Estimates from a network trained on simulations (not calculations)

At the ML-r²SCAN+rVV10 with HSE06 band edges level, orthorhombic Ag2O3(010)/monoclinic TaON(100) shows a valence-band offset (film minus the substrate) of -0.30 eV.
At the ML-r2SCAN level, monoclinic Ba2Sr8Ni [C2/m] shows a predicted bandgap energy of 0.00 eV.
According to ML-r²SCAN+rVV10, amorphous Si35Ti34Mo31 oxide (remark: a learned potential made the glass) has a gravimetric density of 3.54 g/cc.
According to ML-rev-vdW-DF2, cubic ThSn3 [Pm-3m] has a formation enthalpy of -0.44 eV/atom.
At the ML-r²SCAN with HSE06 band edges level, Se vacancy in Cu2MgSiSe4 [Pmn21] (in the growth that favours it most) (remark: further charges may be stable) shows a formation energy ΔEf with the Fermi level at the center of the bandgap of 2.36 eV.
At the ML-HSE06 level, monoclinic SrSn3Cl8 [Cm] shows a predicted bandgap energy of 3.63 eV.
According to ML-r2SCAN, Ir4Ga3Ge [I4/mmm] has a plasma frequency of 5.80 eV.
According to ML-r2SCAN, rhombohedral Zn28BiSbRh2 [R3m] has a formation enthalpy of -0.06 eV/atom.
At the ML-r2SCAN level, rhombohedral Ti11Si22Sb4Se2 [R-3m] shows a B0 of 92 GPa.
At the ML-r²SCAN and r²SCAN+rVV10 level, rhombohedral Zr6Sn3Bi2Se15S3 [R-3m] shows a static k value of 45.5.
According to ML-r²SCAN+rVV10, orthorhombic Rb3NbTe4 [Ima2] has an average electron effective mass of 1.34 m0.
According to ML-r2SCAN, a Ti3AlC2/AlGaN2(0001) stack has an energy per unit interface area of -2.17 J/m².
According to ML-r²SCAN+rVV10 with HSE06 band edges, the cubic TiIr3(100)/tetragonal WO3(001) interface (remark: this method failed a lab check) has a Schottky barrier to the conduction band of -0.87 eV.
According to ML-r²SCAN+rVV10, RuAl(110) on Zr-ended ZrB2(0001) (aluminium diboride structure) (remark: this method failed a lab check) has a W_sep of 4.76 J/m².
According to ML-HSE06, triclinic Ba6Bi2O11 [P1] has an ε_inf of 3.83.
According to ML-r2SCAN, monoclinic Na2Sr(NO3)4 [P21/c] has a G of 12.4 GPa.
According to ML-HSE06, a Si atom occupying a Hf lattice site (Si_Hf) in monoclinic HfGe2O6 [C2/c] (remark: further charges may be stable) has a charge-state transition level (0/-1) referenced to the VBM of 5.10 eV.
According to ML-HSE06 + SOC, AlAs0.125P0.875/Al0.25Ga0.75Sb on In0.49Ga0.51As(110) (remark: this method failed a lab check) has a valence-band offset (first layer minus the second layer) of -1.47 eV.
According to ML-r2SCAN, the interface between SrY and HfSiO4 (remark: a learned potential made the glass; this method failed a lab check) has an effective workfunction Φ_eff of 3.63 eV.
According to ML-r2SCAN, rhombohedral Ca4Mg3 [R3m] has a G of 11.7 GPa.
According to an ML model of a learned potential, non-crystalline aluminum tantalum lanthanum oxide (Al0.54Ta0.32La0.14O1.82) has a specific mass of 5.46 g/cc.
At the ML-r2SCAN level, one gadolinium and one gallium atom with their lattice sites swapped in hexagonal Gd3FeGaS7 [P63] (charge: 0) shows a site-exchange energy for two neighboring atoms of 2.57 eV.
At the ML-r²SCAN with HSE06's shift level, non-crystalline P-Ti-O (cation ratio P:Ti = 91:9) (remark: a learned potential made the glass; this method failed a lab check) shows a predicted band gap energy by the Tauc method of 4.48 eV.
At the ML-r²SCAN and r²SCAN+rVV10 level, Na3Ca2PaS6 [C2/m] shows a static k value of 11.2.
According to ML-r2SCAN, Pr12Ga2OsO24 [P-1] (remark: without LO-TO splitting) has a highest phonon wavenumber at q = 0 (without LO–TO splitting) of 692 cm^-1.
At the ML-r²SCAN+rVV10 level, triclinic AlGa8AgSn4Pb4Se5 [P-1] shows a formation enthalpy of -0.28 eV/atom.
According to ML-HSE06, monoclinic NiCo2O6 [C2/m] has a predicted bandgap energy of 2.29 eV.
At the ML-r2SCAN level, tetragonal La5InTe4 [I4/m] shows a G of 27.5 GPa.
At the ML-r²SCAN+U level, trigonal AlCrAsO6 [P-31c] shows a plasma frequency of 1.19 eV.
According to ML-r2SCAN, monoclinic Y2AuGe2 [C2/m] has a G of 51 GPa.
At the ML-r2SCAN level, the (010) surface of NaLi2PO4 [Pmn21] shows an E_vac − E_VBM of 6.10 eV.
At the ML-r²SCAN+rVV10 level, monoclinic CsTl2HgCl4 [C2/m] shows a G of 5.9 GPa.